Values estimated by a neural network for real and hypothetical materials

Task: estimate the ML-r²SCAN result for RhTiZrHf (space group Imm2).
Answer: cohesive energy 6.0 eV per atom

Task: estimate the ML-r²SCAN result for Ni₃Y₅P₃O₅Br₂ (space group P4/nmm).
Answer: cohesive energy 5.9 eV per atom

Task: estimate the ML-r²SCAN result for Pt₂Ir₃GaTi₄Ta₄ (space group R3m).
Answer: cohesive energy 6.9 eV per atom

Task: estimate the ML-r²SCAN result for Zn₂SrY (space group R3̄m).
Answer: cohesive energy 2.4 eV per atom

Q: What does ML-r2SCAN+rVV10 give for Mg3MoO4F4 (space group P2/m)?
A: The cohesive energy is 5.3 eV per atom.

Task: estimate the ML-r2SCAN+rVV10 result for Ge5O2 (space group P21/c).
Answer: cohesive energy 4.4 eV per atom

Q: What does ML-r²SCAN give for Cd₆Au₁₂Mn (space group C2)?
A: The cohesive energy is 2.8 eV per atom.

Q: What does ML-r²SCAN give for barium metaniobate (space group R3)?
A: The cohesive energy is 6.6 eV per atom.